Surrogate-model predictions

HfZrO4 in Pc, Ag atom occupying a Zr site next to Sc substituting for Zr, an ordered alloy by ML-predicted HSE06 => binding energy (attraction positive) for Ag_Zr(0) + Sc_Zr(-1) → Ag_Zr–Sc_Zr(-1) 0.55 eV
In0.5Ga0.5As, with In and Ga in alternate (001) planes (the real alloy is mostly random), first-neighbour pair formed by Cd substituting for Ga and the Ba-on-In substitution by ML-HSE06 => binding energy (attraction positive) for Ba_In(+1) + Cd_Ga(-1) → Ba_In–Cd_Ga(0) 0.3 eV
diamond-cubic Ge in Fd-3m, nearest-neighbour pair of Te occupying one Ge site and an empty Ge lattice site by ML-predicted HSE06 => energy lowering upon pairing, Te_Ge(+2) + v_Ge(-4) → Te_Ge–v_Ge(-2) 2.7 eV
diamond cubic Si in Fd-3m, interstitial Fe atom immediately neighbouring interstitial Si by estimated HSE06 => energy released by the reaction Fe_i(0) + Si_i(0) → Fe_i–Si_i(0) 1.55 eV
diamond, Si-on-C substitution directly beside Ba on the C sublattice by ML-HSE06 => binding energy when E_F lies at the conduction band's bottom -1.08 eV
4H-SiC, one Co atom in an interstitial position paired with the Cl_C substitutional defect at nearest-neighbour distance by ML-predicted HSE06 => pair binding energy for a Fermi level at mid-gap -0.07 eV
rutile GeO2, In_Ge substitution next to yttrium substituting for germanium by ML-predicted HSE06 => binding energy when E_F lies at the conduction band's bottom -0.44 eV
HfO2 in Pca21, complex of C replacing a Hf atom and F on the O site by ML-predicted HSE06 => pair binding energy (C_Hf(-4) + F_O(+1) → C_Hf–F_O(-3)) 1.68 eV
hafnon (HfSiO4), Mg substituting for Si immediately neighbouring substitutional N on the O site by ML-HSE06 => pair binding energy at total charge -3 -1.54 eV
monoclinic ZrO2, nearest-neighbour configuration of the O monovacancy and the V_O defect by estimated HSE06 => energy lowering upon pairing, v_O(-1) + v_O(0) → v_O–v_O(-1) 0.3 eV
β-Si3N4, Hf occupying one Si site and Be at a site normally held by Si side by side by surrogate HSE06 => charge-conserving binding energy for Be_Si(-1) + Hf_Si(0) → Be_Si–Hf_Si(-1) 0.42 eV
bulk 2H-WS2, Mg on W's site next to Mo on W's site by ML-HSE06 => binding energy associated with Mg_W(-3) + Mo_W(0) → Mg_W–Mo_W(-3) -0.14 eV
2H-AlN, Si_N-Zr_Al complex by ML-HSE06 => binding energy evaluated at mid-gap 1.03 eV
zinc-blende GaAs, interstitial Be next to interstitial H by ML-estimated HSE06 => pair binding energy (Be_i(+2) + H_i(-1) → Be_i–H_i(+1)) 1.84 eV
β-Ga2O3 in C2/m, Hf on Ga's site next to Na on Ga's site by ML-HSE06 => binding energy with the Fermi level at mid-gap 1.02 eV
SiGe, ordered as zinc blende (the real alloy is random), Mg substituting for Ge beside substitutional Br on the Ge sublattice by ML-estimated HSE06 => binding energy (positive if they attract) (Br_Ge(+2) + Mg_Ge(-2) → Br_Ge–Mg_Ge(0)) 1.39 eV
α-quartz SiO2 in P3221, Ge on Si's site next to P on O's site by ML-estimated HSE06 => binding energy evaluated at the valence band's top 2.19 eV
wurtzite GaN in P63mc, nearest-neighbour pair of a single Nb atom replacing Ga and Sb occupying one Ga site by ML-predicted HSE06 => association energy for Nb_Ga(0) + Sb_Ga(+2) → Nb_Ga–Sb_Ga(+2) 0.24 eV
wurtzite ZnO in P63mc, 1NN complex of the F-on-O substitution with Sc on the Zn sublattice by surrogate HSE06 => E_B (neutral) -0.66 eV
θ-Al2O3, Be on Al's site next to Y on Al's site by estimated HSE06 => fixed-charge binding energy for Be_Al(+1) + Y_Al(0) → Be_Al–Y_Al(+1) 0.61 eV
2H-MoS2 in P63/mmc, barium substituting for molybdenum next to an I_S substitution by surrogate HSE06 => stabilization energy of the pair in Ba_Mo(-2) + I_S(+1) → Ba_Mo–I_S(-1) 0.95 eV
InGaZnO4 in P2/m, Al_Ga-Na_Ga pair, an ordered alloy by ML-HSE06 => binding energy with pair and constituents neutral 0.12 eV
rutile SnO2, fluorine in place of one oxygen atom next to rhenium in place of one tin atom by ML-estimated HSE06 => binding energy (positive if they attract) (F_O(+1) + Re_Sn(+1) → F_O–Re_Sn(+2)) -0.41 eV
c-In2O3, nearest-neighbour configuration of Zr occupying one In site and a single Si atom replacing O by surrogate HSE06 => binding energy (positive if they attract) (Fermi level at the conduction band's bottom) 0.36 eV
zircon, ZrSiO4, C on O's site next to P on Zr's site by estimated HSE06 => binding energy (positive if they attract) (C_O(0) + P_Zr(+1) → C_O–P_Zr(+1)) 1.98 eV
zinc-blende InP, Fe on In's site next to Ga on P's site by ML-HSE06 => binding energy (positive if they attract) (Fe_In(0) + Ga_P(+1) → Fe_In–Ga_P(+1)) 0.99 eV